ML-r²SCAN gives TaAlC$_{2}$ [R$\bar{3}$m, No. 166] an elastic stiffness C33 of 493 GPa.
ML-r²SCAN predicts that Y2Ge [P63/mmc] has an elastic stiffness C33 of 115 GPa.
ML-r2SCAN+U predicts that Cd$_{2}$NiO$_{4}$ [C2/m, No. 12] has an elastic stiffness C33 of 209 GPa.
ML-r²SCAN predicts that Tm2Ti3Fe7B13 [Cmcm] has an elastic stiffness C33 of 423 GPa.
ML-r²SCAN gives Mn$_{4}$Al$_{9}$Cu$_{3}$Pd$_{2}$ [C2/m, No. 12] an elastic stiffness C33 of 219 GPa.
ML-r2SCAN+rVV10 gives C$_{14}$H$_{10}$N$_{2}$FeO$_{4}$Cu$_{4}$ [P$\bar{1}$, No. 2] an elastic stiffness C33 of 45 GPa.
ML-r2SCAN+rVV10 predicts that Ba$_{4}$Hf$_{2}$InCuS$_{12}$ [P2$_{1}$/c, No. 14] has an elastic stiffness C33 of 90 GPa.
ML-r²SCAN predicts that Mg$_{3}$RhPd$_{2}$ [P4/mmm, No. 123] has an elastic stiffness C33 of 158 GPa.
ML-r2SCAN+rVV10 predicts that ScNbO$_{3}$ [Pca2$_{1}$, No. 29] has an elastic stiffness C33 of 320 GPa.
ML-r²SCAN predicts that Sr$_{6}$ZnSn [I4/mmm, No. 139] has an elastic stiffness C33 of 33 GPa.
ML-r²SCAN predicts that ZrCuSnSb [P4/nmm, No. 129] has an elastic stiffness C33 of 140 GPa.
ML-r2SCAN+rVV10 predicts that KEuS$_{2}$ [P6$_{3}$/mmc, No. 194] has an elastic stiffness C33 of 61 GPa.